# Properties predicted by machine learning for possibly hypothetical materials

compound & symmetry & functional & result \\
\hline
cesium chromium bismuth oxide CsCrBiO$_{6}$ & P312, No. 149 & ML-r2SCAN shifted to the HSE06 gap & index of refraction for c-polarized light (589 nm) 2.1 \\
K$_{3}$O$_{6}$RbTe$_{2}$ & P$\bar{3}$, No. 147 & ML-r2SCAN+SOC & conduction-band spin splitting 0 meV \\